Co2V4Te13 (C2/m) was studied in ML-r2SCAN+rVV10, where its shear modulus equals 17.6 GPa.
Within ML-PBEsol, Gd2In2SO5 (Pmmn) is found to have an energy of formation of -2.38 eV per atom.
Within ML-r2SCAN+rVV10, amorphous Si43Sb38Hf12Ga7 oxide (remark: a learned potential made the glass) is found to have a Young's modulus of 68 GPa.
Within ML-r2SCAN, largely disordered ReHf/amorphous Al2O3 (remark: a learned potential made the glass) is found to have a unrelaxed work of separation of 4.24 J/m².